Properties predicted by machine learning for possibly hypothetical materials (not calculations):

formula  functional  remark  threshold-voltage change (ΔVTH) [V]
a-SiO2/a-HfO2 interface with Li–Ta oxide interlayer (cation ratio 50:50)  ML-DFT-r2SCAN  a learned potential made the glass; this method failed a lab check; the HfO2 is largely crystalline  -0.634
a-SiO2/a-HfO2 interface with Y–V oxide interlayer (cation ratio 75:25)  ML-DFT-r2SCAN  a learned potential made the glass; this method failed a lab check; the HfO2 is largely crystalline  -0.314
stack with Tb oxide between amorphous SiO2 and amorphous HfO2  ML-DFT-r2SCAN  a learned potential made the glass; this method failed a lab check; the HfO2 is largely crystalline  -0.410
amorphous SiO2/HfO2 stack with a layer of thulium oxide at a cation areal density of 10.9×10¹⁴ cm⁻²  ML-DFT-r2SCAN  a learned potential made the glass; this method failed a lab check; the HfO2 is largely crystalline  -0.244
amorphous SiO2/HfO2 with an oxide layer of 50% Be and 50% Rb  ML-DFT-r2SCAN  a learned potential made the glass; this method failed a lab check; the HfO2 is largely crystalline  -1.184
amorphous SiO2/HfO2 stack with a layer of titanium oxide at a cation areal density of 10.9×10¹⁴ cm⁻²  ML-DFT-r2SCAN  a learned potential made the glass; this method failed a lab check; the HfO2 is largely crystalline  -0.090
a-SiO2/a-HfO2 interface with Be–Ac oxide interlayer (cation ratio 75:25)  ML-DFT-r2SCAN  a learned potential made the glass; this method failed a lab check; the HfO2 is largely crystalline  -0.164
amorphous SiO2/HfO2 with an oxide layer of 75% Be and 25% Lu  ML-DFT-r2SCAN  a learned potential made the glass; this method failed a lab check; the HfO2 is largely crystalline  -0.034
a-SiO2/a-HfO2 interface with Pm–Li oxide interlayer (cation ratio 75:25)  ML-DFT-r2SCAN  a learned potential made the glass; this method failed a lab check; the HfO2 is largely crystalline  -0.675
a-SiO2/a-HfO2 interface with Cs–Ca oxide interlayer (cation ratio 75:25)  ML-DFT-r2SCAN  a learned potential made the glass; this method failed a lab check; the HfO2 is largely crystalline  -1.981
a-SiO2/a-HfO2 interface with Ti–U oxide interlayer (cation ratio 50:50)  ML-DFT-r2SCAN  a learned potential made the glass; this method failed a lab check; the HfO2 is largely crystalline  -0.208
amorphous SiO2/HfO2 stack with a layer of uranium oxide at a cation areal density of 10.9×10¹⁴ cm⁻²  ML-DFT-r2SCAN  a learned potential made the glass; this method failed a lab check; the HfO2 is largely crystalline  -0.257